ML-r²SCAN predicts that Sr2Pt4CuSb3 (P-4m2) has an estimated band gap of 0.0 eV.
ML-r²SCAN gives a (111)-oriented C₇H₆N₄O₂ surface (P2₁/c) an ionization energy of 6.1 eV.
ML-r²SCAN predicts that Hf4Zr4N5 (Pmm2) has an estimated band gap of 0.0 eV.
ML-r2SCAN+rVV10 with HSE06 band edges predicts that manganese replacing thorium in beta-thorium chloride (in the growth environment that most promotes this defect) (remark: further charges may be stable) has a formation energy with Fermi level in mid gap of 0.8 eV.
ML-r²SCAN predicts that the AlGaAs₂(110)–NiB interface has an interface energy of 1.0 J/m².
ML-r²SCAN gives a-(In₀.₈₉La₀.₁₁)₂O₃ (remark: a learned potential made the glass) a static dielectric constant of 17.
ML-r2SCAN+rVV10 gives the Tl(101̄0)–SnSe₂ monolayer interface a unrelaxed work of separation of 0.7 J/m².
ML-r²SCAN predicts that a-Si₁₇.₇Y₁₂.₁Al₁₀.₄O₄₁.₃N₁₈.₅ (remark: a learned potential made the glass) has a formation energy of -2.6 eV/atom.
ML-r²SCAN gives a dilute Ta solute in iridium (Fm3̄m) a heat of solution from its element of -2.3 eV.
an ML model of a dielectric-dependent hybrid + SOC gives the junction between KSbO₃ and Sr₀.₅Ca₀.₅SnO₃, coherently strained to (001)-oriented AgNbO₃ (remark: this method failed a lab check) an electron barrier from the first layer into the second of 3.3 eV.
ML-r²SCAN predicts that a-ZrO₂ with a crystalline Ti₃Mo metal gate, with 7 interfacial O atoms per nm² (remark: a learned potential made the glass) has a unrelaxed work of separation of 3.5 J/m².
ML-r²SCAN gives Y₂GaRe₃Si₇Pt (C2) a bulk modulus of 166 GPa.
ML-r2SCAN+rVV10 predicts that CsH2F3 (C2) has a hole mass of 13 m_e.
ML-r2SCAN with HSE06's shift gives amorphous Ge40Sn16Ga44 (remark: a learned potential made the glass; this method failed a lab check) an estimated Tauc gap of 0.4 eV.
ML-HSE06 + SOC predicts that the junction between In₀.₄₃₇₅Ga₀.₅₆₂₅As₀.₈₇₅P₀.₁₂₅ and GaAs, coherently strained to (110)-oriented GaP (remark: this method failed a lab check) has an electron barrier from the first layer into the second of 0.4 eV.
ML-r²SCAN predicts that AuAg₂Ba₄ (C2/m) has a formation energy of -0.4 eV per atom.